Machine-learning estimates, not calculations

{"formula": "m-HfO2", "case": "Nb_{Hf}–Fe_{Hf} complex", "xc": "estimated HSE", "remark": "shallow levels aren't counted", "transition level above valence band (+2/+1) [eV]": 0.5}